- Pd/ZnO (0001) stack: ML-r²SCAN interfacial energy γ 1.3 J/m2
- ZrN/ZnSe (110) stack: ML-r²SCAN interfacial energy γ 1.1 J/m2
- YNi/6H-SiC (0001) stack: ML-r²SCAN interfacial energy γ 1.1 J/m2
- ScPt on GaP(110): ML-r²SCAN interfacial energy γ 0.3 J/m2
- Bi/c-BN (110) stack: ML-r²SCAN interfacial energy γ 3.4 J/m2
- Au2Bi on AlN(000-1): ML-r²SCAN interfacial energy γ 1.6 J/m2
- Sc₃Si₅/AlN (0001) stack: ML-r²SCAN interfacial energy γ 1.4 J/m2
- Ti₃AlC₂/In₂AsP (001) stack: ML-r²SCAN interfacial energy γ -1.0 J/m2
- LaZn₅/β-Ga₂O₃ (100) stack: ML-r²SCAN interfacial energy γ -1.6 J/m2
- LuSi/ZnTe (001) stack: ML-r²SCAN interfacial energy γ 0.1 J/m2
- W5Si3 on 6H-SiC(0001): ML-r²SCAN interfacial energy γ 2.2 J/m2
- CoSn2 on Ge(111): ML-r²SCAN interfacial energy γ 0.6 J/m2
- La₅Si₃/GaSb (001) stack: ML-r²SCAN interfacial energy γ -1.2 J/m2
- NiBi₂/BeTe (001) stack: ML-r²SCAN interfacial energy γ 0.5 J/m2
- NbIr/ZnO (0001) stack: ML-r²SCAN interfacial energy γ -0.9 J/m2
- PtSn₄/CdS (0001) stack: ML-r²SCAN interfacial energy γ 0.5 J/m2
- Pt3Sn on ZnO(10-10): ML-r²SCAN interfacial energy γ 1.0 J/m2
- Rh₂Sn/Ge (110) stack: ML-r²SCAN interfacial energy γ 0.0 J/m2
- ZrW₂/CdSe (0001) stack: ML-r²SCAN interfacial energy γ 0.2 J/m2
- CoSi on c-BN(001): ML-r²SCAN interfacial energy γ 4.4 J/m2
- PtSb/c-BN (001) stack: ML-r²SCAN interfacial energy γ 4.8 J/m2
- YGa₆/α-Ga₂O₃ (0001) stack: ML-r²SCAN interfacial energy γ -0.4 J/m2
- TaAl₃/InAs (001) stack: ML-r²SCAN interfacial energy γ 1.1 J/m2
- ScAl₃/AlAs (001) stack: ML-r²SCAN interfacial energy γ 0.7 J/m2